Formula, Space group, Theory, Estimated band gap [eV]
AuS3, P21212, ML-DFT-HSE06, 1.29
Ir2ZrO5S, P21/c, ML-DFT-HSE06, 1.67
Zn5O2(AsO4)2, P-1, ML-DFT-HSE06, 3.48
KAgS, Ccc2, ML-HSEsol, 2.85
Hg7ZnTe8, F-43m, ML-DD-r²SCANH with spin-orbit coupling, 0.16
MgFe4O5, C2/m, ML-DFT-HSE06, 2.36
RbCaPSe4, P21/m, ML-DFT-HSE06, 2.48
LiYSiC2O3F10, P-43m, ML-DFT-HSE06, 9.04
Ag2FeSnTeSe3, Cm, ML-QSGW, 1.10
NaScSiO4, Pnma, ML-DD-r²SCANH, 8.31
CsCuZnSe2, P-1, ML-G0W0 with spin-orbit coupling, 2.87
Ca9PtSe6O29, Imma, ML-DD-RSH-CAM, 5.06
GaNi2Zn2, P4/mbm, ML-DFT-HSE06, 0.00
Al5BiP4, P21, ML-G0W0 with spin-orbit coupling, 2.03
LaMgCoSi2, I-4m2, ML-DFT-HSE06, 0.00
sodium lutetium tetrafluoride, I41/amd, ML-DFT-HSE06, 9.30
Y14Po3S2N6, Cccm, ML-DFT-HSE06, 0.00
Mg3InN3, R-3m, an ML model of an optimally tuned hybrid, 1.91
monocalcium gallate, Ama2, ML-GW (G₀W₀@r²SCAN), 5.67
In15TaTe16, Im-3m, ML-DFT-HSE06, 0.00
La8Zn8S7N8O, R-3c, ML-DFT-HSE06, 2.66
SrCa2H3Br3, P4/nmm, ML-DFT-HSE06, 4.55
Ba8Sr4La3Ta9O36, Im-3m, ML-DFT-HSE06, 0.00
KTlEuNbO5, Cc, ML-DFT-HSE06, 2.44
K2NaTlBr4, P2/m, ML-DFT-HSE06, 4.29
strontium chlorate, Fdd2, ML-DFT-HSE06, 7.26
Ti4Ga4Co3AgPd4, I-4m2, ML-DFT-HSE06, 0.00
V3CrAg24F44, Pmmn, ML-DFT-HSE06, 0.31
CsRbNpS3, C2/c, ML-DFT-HSE06, 2.28
C26H26Zn2N4O10, P-1, ML-DFT-HSE06, 4.18
Ca2LaAl4Si2N9, P21, ML-DFT-HSE06, 4.28
ScZrCSe, P63mc, ML-DFT-HSE06, 0.00